Neural-network predictions (not simulated directly)

cubic NiSi2 (111)/rhombohedral B6O (01-12) interface | ML-r2SCAN+rVV10 with HSE06 band edges (remark: this method failed a lab check) | ΦBn 1.2 eV
Pm-3m AuZn(100) on P42/mnm SnO2(101) | ML-r2SCAN+rVV10 with HSE06 band edges (remark: this method failed a lab check) | ΦBn -0.1 eV
monoclinic MoO2 (010)/trigonal Mg4Nb2O9 (0001) interface | ML-r2SCAN+rVV10 with HSE06 band edges (remark: this method failed a lab check) | ΦBn 4.2 eV
tetragonal Zr2Ni (110)/tetragonal LaSF (001) interface | ML-r2SCAN+rVV10 with HSE06 band edges (remark: this method failed a lab check) | ΦBn -0.2 eV
tetragonal Ta5Si3 (110)/monoclinic Ga2O3 (100) interface | ML-r2SCAN+rVV10 with HSE06 band edges (remark: this method failed a lab check) | ΦBn 0.1 eV
tetragonal ZrS (001)/cubic HfO2 (111) interface | ML-r2SCAN+rVV10 with HSE06 band edges (remark: this method failed a lab check) | ΦBn 1.0 eV
R-3m Sb(0001) on P-3m1 SrMg2Bi2(0001) | ML-r2SCAN+rVV10 with HSE06 band edges (remark: this method failed a lab check) | ΦBn 1.0 eV
monoclinic CoGe (100)/tetragonal BaMoO4 (101) interface, fit 2 | ML-r2SCAN+rVV10 with HSE06 band edges (remark: this method failed a lab check) | ΦBn 1.5 eV
Imma BaAg2(011) on P-43m Cu3VS4(110) | ML-r2SCAN+rVV10 with HSE06 band edges (remark: this method failed a lab check) | ΦBn 0.5 eV
tetragonal TiAl3 (112)/rhombohedral RbLaS2 (10-14) interface | ML-r2SCAN+rVV10 with HSE06 band edges (remark: this method failed a lab check) | ΦBn 0.8 eV
Im-3m W(100) on Fm-3m SrS(100) | ML-r2SCAN+rVV10 with HSE06 band edges (remark: this method failed a lab check) | ΦBn 0.3 eV
I4/mcm Mo2B(211) on I41/amd TbVO4(110) | ML-r2SCAN+rVV10 with HSE06 band edges (remark: this method failed a lab check; 4f levels left out) | ΦBn 0.5 eV
monoclinic ZrTe3 (001)/tetragonal AlInP2 (100) [zincblende (110)] interface, fit 2 | ML-r2SCAN+rVV10 with HSE06 band edges (remark: this method failed a lab check) | ΦBn 1.5 eV
orthorhombic NiGe (101)/orthorhombic BaPdS2 (110) interface | ML-r2SCAN+rVV10 with HSE06 band edges (remark: this method failed a lab check) | ΦBn 0.1 eV
tetragonal BaNb7O9 (001)/cubic Ca4Al6O13 (100) interface | ML-r2SCAN+rVV10 with HSE06 band edges (remark: this method failed a lab check) | ΦBn 1.2 eV
cubic YIr2 (100)/cubic C (100) interface | ML-r2SCAN+rVV10 with HSE06 band edges (remark: this method failed a lab check) | ΦBn 4.2 eV
I4/mcm Pt3Ge(211) on Fm-3m LiBr(100) | ML-r2SCAN+rVV10 with HSE06 band edges (remark: this method failed a lab check) | ΦBn 3.5 eV
Fm-3m Al(110) on Ima2 Ca2Al2O5(010) | ML-r2SCAN+rVV10 with HSE06 band edges (remark: this method failed a lab check) | ΦBn 1.4 eV
orthorhombic FeAl3Si2 (001)/cubic KF (100) interface | ML-r2SCAN+rVV10 with HSE06 band edges (remark: this method failed a lab check) | ΦBn 1.2 eV
hexagonal Ti (10-10)/tetragonal InGaAs2 (100) [zincblende (110)] interface | ML-r2SCAN+rVV10 with HSE06 band edges (remark: this method failed a lab check) | ΦBn 0.0 eV
cubic AuZn (100)/cubic InAs (100) interface | ML-r2SCAN+rVV10 with HSE06 band edges (remark: this method failed a lab check) | ΦBn -0.2 eV
I4/mmm HfH2(101) on Pnma GeSe(100) | ML-r2SCAN+rVV10 with HSE06 band edges (remark: this method failed a lab check) | ΦBn 0.3 eV
P6/mmm TaB2(10-11) on P-3m1 Mg3Sb2(10-11) | ML-r2SCAN+rVV10 with HSE06 band edges (remark: this method failed a lab check) | ΦBn 0.2 eV
cubic PdAs2 (100)/tetragonal InGaAs2 (100) [zincblende (110)] interface | ML-r2SCAN+rVV10 with HSE06 band edges (remark: this method failed a lab check) | ΦBn 0.2 eV